Note: every value here is a machine-learned estimate of the named method's result; none was calculated or measured. Some random noise has been added.

For a pair made of an Al-on-Sr substitution and interstitial Ta (Al_Sr–Ta_i) in antiferrodistortive TiSrO3, the binding energy (positive if they attract) (between neutral defects) at the ML-estimated HSE level of theory is 3.7 eV.
The ML-estimated HSE pairing energy (positive = bound) for neutral defects for a vacancy of Mg next to C on O's site in MgO (Fm-3m) is 0.06 eV.
In the case of the Al(Sn)–Nb(Sn) complex in tetragonal tin(II) oxide, the complex binding energy for neutral defects (energy cost of separating the pair) from ML-estimated HSE is about 0.2 eV.
At the ML-estimated HSE level, the complex binding energy for neutral pair from neutral constituents (> 0 is attractive) for an interstitial carbon atom paired with a calcium substitutional on cerium in ceria (CeO₂) (Fm3̄m, #225) is 1.7 eV.
Applied to the (Al_Cu–Mg_Cu) defect complex in cuprite (cuprous oxide), ML-estimated HSE gives the binding energy (positive if they attract) (between neutral defects) as 0.8 eV.
The ML-estimated HSE number for the binding energy Eb (> 0 is attractive) for neutral pair from neutral constituents of a defect pair of O-site Br and Be-site Ti in wurtzite BeO (#186) is -1.57 eV.
Note that the ML-estimated HSE binding energy E<sub>b</sub> (neutral defects, positive means attraction) for Re on Si's site next to Sc on Si's site in Si2N2O (Cmc21) is 2.1 eV.
Property: E_bind (neutral pair from neutral constituents, energy cost of separating the pair); system: the Nb–Zn complex (Nb_Ti–Zn_i) in rutile TiO2; ML-estimated HSE value: about 0.2 eV.
For a single Zn atom replacing W and O at a site normally held by S side by side in ML WS2 (remark: all defects neutral), the pair binding energy at the ML-estimated HSE level of theory is 0.7 eV.
Density functional theory with ML-estimated HSE puts the binding energy (positive if bound) for neutral defects for a defect pair of Hf-site Ga and a Zr interstitial defect (Ga_Hf–Zr_i) in hafnon (HfSiO4) at 8.1 eV.
In ML-estimated HSE, the binding energy (positive if they attract) (between neutral defects) associated with a B interstitial paired with a H interstitial (B_i–H_i) in AlN is 2.5 eV.
Question: For a pair made of the zirconium interstitial and antimony replacing oxygen in θ-Al2O3, what is the E_bind (energy released on pairing) for neutral pair from neutral constituents in ML-estimated HSE? Answer: about 3.88 eV.
The ML-estimated HSE data give the E<sub>b</sub> (neutral defects, energy cost of separating the pair) for the sulfur interstitial adjacent to the zirconium interstitial in wurtzite AlN (No. 186) as about 4.37 eV.
Evaluating the pair dissociation energy (energy needed to split the neutral pair into isolated neutral defects) for the nearest-neighbour configuration of the Se_S substitutional defect and an adsorbed Cr atom in ML WS2 with ML-estimated HSE gives 0.6 eV.
Next is an Ag–vacancy defect pair (Ag_i–V_Ti) in antiferrodistortive SrTiO3, where ML-estimated HSE puts the E_bind (positive if bound) for neutral pair from neutral constituents at 6.9 eV.
The table lists the ML-estimated HSE binding energy for neutral defects (> 0 is attractive) for C<sub>O</sub>–Si<sub>O</sub> in cubic scandium oxide as about 3.1 eV.
Q: What is the ML-estimated HSE complex binding energy for neutral defects (energy cost of separating the pair) for Al_Zr-As_O in baddeleyite (O2Zr)? A: 1.7 eV.
